Approximate values from a learned model for known or invented materials

According to ML-r²SCAN, NdAgHg [P-3m1, no. 164] has a bulk modulus of 66 GPa.
According to ML-r2SCAN+rVV10 with HSE06 band edges, a SrZrO₃(100) (Pm-3m)/SrZn₂P₂(0001) (P-3m1) junction has a valence offset (film less substrate) of -2.52 eV.